ML estimates for real and hypothetical materials:

[ML-GW (G₀W₀@r²SCAN)] NaAuS (Ccce): estimated band gap = 3.1 eV
[ML-r2SCAN] orthorhombic NaCa2RhO4 (Cmmm): shear modulus = 73 GPa
[ML-r²SCAN+rVV10 with HSE06 band edges] Re(0001) on Zr-ended SrZrO3(010) (orthorhombic perovskite structure): electron barrier = 1.9 eV
[an ML model of the study of a defect (r²SCAN, against HSE06's band edges)] LiSrP (P63/mmc), S on P's site (remark: further charges may be stable): defect's formation energy in mid-gap, under the growth that favours it = 0.0 eV
[ML-r2SCAN] orthorhombic TiNbCu4 (Immm): plasma frequency = 4.5 eV
[ML-r²SCAN+rVV10] BaNbBi2Sb3 (P4/mmm): shear modulus = 18 GPa
[ML-r²SCAN+rVV10] (Ga2O3)0.424(BaO)0.485(Al2O3)0.091 glass (remark: a learned potential made the glass): formation energy = -2.5 eV/atom
[ML-r2SCAN] ZrTiO4 (I41/a), Zr and Ti on each other's sites, charge: 0: energy to exchange two nearby atoms = 1.2 eV
[ML-PBEsol] orthorhombic Y5AgAlBi (Fmmm): estimated band gap = 0.0 eV
[ML-r²SCAN+rVV10 with HSE06 band edges] tetragonal ordered Mg0.25Cd0.25Zn0.5Se (I-42m), Cr substituting for Mg (remark: further charges may be stable): transition level above valence band (+1/0) = 0.9 eV
[ML-r2SCAN] orthorhombic Ba2Pt10H (Cmm2): formation energy = -0.5 eV per atom
[ML-r²SCAN with HSE06 band edges] orthorhombic Ca2TiO4 (Pnma), vanadium substituting for Ti (remark: further charges may be stable): transition level above valence band (+1/0) = 3.8 eV